# Neural-network predictions for real and hypothetical materials (not simulated directly)

formula	symmetry	case	method	remark	result
Zn₂GaPN₄	Pmn2₁	(1 1 0) face	ML-DFT (r2SCAN)	-	E_surf 1.41 J/m²
Hf3Fe4P4	Immm	(001) surface	an ML model of the study of adsorption in HSE06+D4 (starting from r2SCAN's structures)	-	ΔE_H* (HSE06+D4) -0.93 eV
amorphous Si₀.₅₂Al₀.₃₆Ti₀.₁₂O₁.₈₂	-	-	an ML model of a learned potential	-	ρ 2.47 g cm⁻³
amorphous Ge35Si5Ga3Te29As28	-	-	ML-r2SCAN+D3	a learned potential made the glass	estimated band gap excluding tail states 1.12 eV
film of Ga (010) on LiYF₄ (101)	-	-	ML-r2SCAN+rVV10	this method failed a lab check	interfacial cleavage energy 0.32 J/m²
hexagonal CdS (112̄0) grown on hexagonal ZnO (112̄0)	-	-	ML-r2SCAN+rVV10 with HSE06 band edges	-	ΔEv (CdS relative to ZnO) 0.59 eV
ZnAl2S4	I-4	S on Zn's site	ML-r2SCAN+rVV10 with HSE06 band edges	further charges may be stable	transition level ε(+/0) measured from the VBM 0.95 eV
film of Tl (0001) on BeAl₂O₄ (101)	-	-	ML-r2SCAN+rVV10	this method failed a lab check	interfacial cleavage energy 0.58 J/m²
crystalline MoTaC2 on amorphous Al2O3 with 7 O/nm² between them	-	-	ML-DFT (r2SCAN)	a learned potential made the glass; this method failed a lab check	effective work function of the metal on the dielectric 4.72 eV
Ca₅Si₃/GaN (0001̄) stack	-	-	ML-DFT (r2SCAN)	-	specific interface energy γi 0.83 J/m²
SnIrBr₅	P2₁	-	ML-DFT (r2SCAN)	-	electron band mass 1.82 mₑ
Sr8RuIr3O16	I-4	(112) surface	ML-DFT (r2SCAN)	-	r2SCAN-calculated hydrogen adsorption energy ΔE_H -1.31 eV
ML InSe in contact with Sc (101̄0)	-	-	ML-r2SCAN+rVV10 with HSE06 band edges	this method failed a lab check	barrier height ΦBn 0.94 eV
ML InSe in contact with Ta₂Se	-	-	ML-r2SCAN+rVV10 with HSE06 band edges	this method failed a lab check	barrier height ΦBn 0.06 eV
amorphous Si67Na25La8 oxynitride with 46% N	-	-	ML-r2SCAN with HSE06's shift	a learned potential made the glass; this method failed a lab check	estimated band gap energy by the Tauc method 4.92 eV
Co₃AgB₂	P6₃/mmc	neutral boron vacancy, B-rich chemical potentials	ML-DFT (PBEsol)	-	formation energy 1.63 eV